Crystal, Symmetry, Case, Theory, Remark, Result
Al₂O₃–Re₃Mn interface, -, -, ML-r²SCAN, a learned potential made the glass, work of separation with slabs frozen at the interface geometry 2.29 J/m^2
Mg3Hf on amorphous Al2O3 with 7 O/nm² between them, -, -, ML-r²SCAN, a learned potential made the glass, work of separation with slabs frozen at the interface geometry 2.56 J/m^2
ScAl₇N₈, Cm, missing N atom, ML-r2SCAN with HSE06 band edges, further charges may be stable, E(-1/0) - E_VBM 4.47 eV
Ag(111) bonded to AlN(112̄0), -, -, ML-r2SCAN+rVV10, this method failed a lab check, work of separation 1.19 J/m^2
"ZrO₂–CdNi interface, with 2 interfacial O atoms per nm²", -, -, ML-r²SCAN, a learned potential made the glass; this method failed a lab check, effective work function of the metal on the dielectric 4.33 eV
(100) SnTa₂O₇ surface, Cmcm, -, ML-r²SCAN, -, ionization potential (IP) 7.45 eV
LaZrSi₃Pd₄, Cmcm, -, ML-LDA, -, ΔEf -0.89 eV per atom
"ScIr₂/Si(001) contact, with B segregated at the interface", -, -, ML-r²SCAN, -, specific interface energy γi -0.18 J/m^2
Mn3In, P63/mmc, (21-30) surface, ML-r²SCAN, -, surface energy per unit area 1.22 J/m^2
BiRuSe, P2₁/c, "N substituting for Se, optimal growth conditions for forming the defect", ML-r2SCAN with HSE06 band edges, further charges may be stable, defect formation energy with EF halfway between the VBM and CBM 3.52 eV
(111) Lu₃ScO₆ surface, Ia3̄, from the bulk band edges, ML-HSE06, -, ionization potential (IP) 6.97 eV
Pt(001) on Ta-ended Ta2N(10−11) (ε-Fe2N structure), -, -, ML-r2SCAN+rVV10, this method failed a lab check, work of separation 5.95 J/m^2